HfLi₂Te₃(100) slab (C2/m, no. 12)
functional: ML-r2SCAN+rVV10
ionization energy: 4.47 eV

GaN channel with an a-BScO₃ dielectric
functional: ML-r2SCAN with hybrid band edges
remark: a learned potential made the glass; this method failed a lab check
conduction-band offset ΔE_c (BScO₃ relative to GaN): 2.92 eV

K₈MgO₁₃Te₄ (P1̄, no. 2)
functional: ML-r²SCAN
static ε_r: 8.2

amorphous Al71As29 oxide
functional: an ML model of a learned potential
density ρ: 3.28 g cm⁻³

Ni₂PtRh(112) slab (I4/mmm, no. 139)
functional: ML-r²SCAN
work function: 5.04 eV

amorphous Zr61Sc39 oxide
functional: ML-r²SCAN
remark: a learned potential made the glass
zero-frequency dielectric constant: 23.0

HfPtTi(001) slab (Imma, no. 74)
functional: ML-r²SCAN
work function: 3.91 eV

chromium trichloride (CrCl₃) (R3̄, no. 148), at T = 300 K
functional: ML-r2SCAN+U+rVV10
κ_lat without phonon-isotope scattering: 7.5 W/(m·K)